Neural-network predictions for known or invented materials (not calculations):

## ScHfGe (P6/mmm)
ML-r²SCAN results
K0: 104 GPa

## LuOsH5 (Cmcm)
ML-r²SCAN results
optical dielectric constant: 7.55

## monolayer HfSe2 on Co(0001)
ML-r2SCAN+rVV10 with HSE06 band edges results
remark: this method failed a lab check
n-type Schottky barrier: 0.20 eV

## Ba2Pd3O8 (R-3m), for T = 300 K
ML-r²SCAN results
isotopically pure lattice thermal conductivity: 12.2 W/(m K)

## a-MgLaOxNy (Mg:La = 80:20, O:N = 76:24)
ML-r2SCAN+rVV10 results
remark: a learned potential made the glass
formation energy per atom (E_form): -2.42 eV/atom

## Sn13H16N2Ge2Bi (P-1)
ML-r2SCAN+rVV10 results
effective mass (holes): 0.94 m_0

## V6Re3Tc3Ru (Amm2), neutral ruthenium vacancy (Vac(Ru)), ruthenium-rich environment
ML-r²SCAN results
formation energy: 3.20 eV

## Ba2P2TeO9 (P-1), tellurium antisite on the barium site (Te(Ba))
ML-r2SCAN with HSE06 band edges results
remark: further charges may be stable
(+/0) charge transition level above the VBM: 2.72 eV

## YPt2Tl(10-10) surface (P63/mmc)
ML-r²SCAN results
WF: 3.86 eV

## CrHSe (P-3m1), (10-14) surface
ML-r2SCAN+rVV10 results
WF: 5.06 eV

## ZrTe2/1L Bi2Se3 junction
ML-r2SCAN+rVV10 with HSE06 band edges results
remark: this method failed a lab check
n-type Schottky barrier: -0.36 eV

## CuCa30NiO32 (P4/mmm)
ML-r2SCAN+U results
estimated energy band gap: 1.43 eV

## TlBiF6 (P21212)
ML-r2SCAN and HSE06 results
static k value: 19.6

## AmLa2Bi2ZrGa4 (Amm2)
ML-r²SCAN results
formation enthalpy: -0.73 eV/atom

## KAgCeBr6 (P-31c)
ML-r2SCAN+rVV10 results
formation enthalpy: -1.52 eV/atom

## amorphous Sb19Te12Se51S18
ML-r2SCAN with HSE06's shift results
remark: a learned potential made the glass; this method failed a lab check
estimated optical gap E_opt from Tauc extrapolation: 1.12 eV